Estimates for ideal, clean interfaces

estimated r²SCAN+rVV10 run on film of antifluorite Ir2P(111) on wurtz-stannite Cu2HgSiSe4(010) (remark: this method failed a lab check: work of separation) finished: work of separation = 1.58 J/m²